Note: every value here is a machine-learned estimate of the named method's result; none was calculated or measured. Some random noise has been added.

This section concerns La on Ge's site next to Re on Ge's site in diamond-cubic Ge (Fd-3m), whose binding energy Eb for neutral defects (isolated defects minus complex) in surrogate HSE06 hybrid DFT is 1.6 eV.
For Sb on Si's site next to interstitial Pt in diamond cubic Si (Fd-3m), we find the surrogate HSE06 hybrid DFT E$_{b}$ (neutral pair from neutral constituents, > 0 is attractive) to be 0.1 eV.
The surrogate HSE06 hybrid DFT result for the pairing energy (neutral defects, energy cost of separating the pair) of Ca on Ge's site next to interstitial Au in diamond-cubic Ge (Fd-3m) is about 2.9 eV.
Note that the surrogate HSE06 hybrid DFT incremental binding energy (separate cluster and interstitial minus the combined complex, all neutral) for an extra gold atom between lattice sites bound to a cluster of two Bi substituted next to a vacancy in diamond cubic elemental silicon is 3.9 eV.
The value we adopt for the surrogate HSE06 hybrid DFT binding energy (positive if they attract) (between neutral defects) of the complex formed by ruthenium incorporated on the germanium sublattice and bromine incorporated on the germanium sublattice in zinc-blende Si0.5Ge0.5 (F-43m, ordered alloy) is about 1.80 eV.
